These calculated values have been blurred a little, so none is exact.

The conduction offset (film less substrate) obtained with approximate r2SCAN+rVV10 with HSE06 band edges for a film of tetragonal AgLaOS (001) on tetragonal Ga₂AsP (100) [zincblende (110)] is about -0.13 eV.
The conduction offset (film less substrate) for a film of cubic Ag₂O (100) on trigonal Sm₂O₂S (0001) (remark: 4f levels left out), according to approximate r2SCAN+rVV10 with HSE06 band edges, is about -2.65 eV.
If approximate r2SCAN+rVV10 with HSE06 band edges is used for a film of cubic LaN (100) on B3 AlSb (110), the resulting conduction offset (film less substrate) is -1.46 eV.
For reference, the approximate r2SCAN+rVV10 with HSE06 band edges conduction offset (film less substrate) for P-3m1 SnSe2(0001) on Pnnm OsP2(010) is about 0.1 eV.
The approximate r2SCAN+rVV10 with HSE06 band edges functional places the conduction offset (film less substrate) for a film of antifluorite Na₂Te (110) on wurtzite-derived Zn₂PN₃ (100) at -0.99 eV.
The approximate r2SCAN+rVV10 with HSE06 band edges conduction offset (film less substrate) for a film of tetragonal SnO (001) on cubic PbS (100) is about -0.5 eV.
Approximate r2SCAN+rVV10 with HSE06 band edges puts the conduction offset (film less substrate) for a film of cubic NbRuSb (110) on tetragonal CdZnTe₂ (100) [zincblende (110)] at about 0.1 eV.
Approximate r2SCAN+rVV10 with HSE06 band edges conduction offset (film less substrate) for F-43m AlSb(111)B on R-3m Bi2Te3(0001): about 2.20 eV.
As for a film of monoclinic Ba₃As₁₄ (010) on rhombohedral CdCN₂ (011̄2), the conduction offset (film less substrate) with approximate r2SCAN+rVV10 with HSE06 band edges comes out at about -0.5 eV.
This section concerns a film of orthorhombic LaBO₃ (101) on monoclinic ScNbO₄ (010), whose conduction offset (film less substrate) in approximate r2SCAN+rVV10 with HSE06 band edges is about 1.93 eV.
The value we adopt for the approximate r2SCAN+rVV10 with HSE06 band edges conduction offset (film less substrate) of a film of cubic SrO (100) on orthorhombic Sc₂S₃ (001) is 1.8 eV.
For a film of orthorhombic BaPdS₂ (010) on bixbyite Lu₂O₃ (110), the approximate r2SCAN+rVV10 with HSE06 band edges conduction offset (film less substrate) is about -2.9 eV.
The value we adopt for the approximate r2SCAN+rVV10 with HSE06 band edges conduction offset (film less substrate) of a film of orthorhombic LaYO₃ (001) on cubic FeSi (110) is 1.21 eV.
